- melt-quenched amorphous Hf$_{53}$Si$_6$Te$_{41}$ (at.%): ML-r²SCAN+rVV10 (remark: a learned potential made the glass) tensile modulus 64 GPa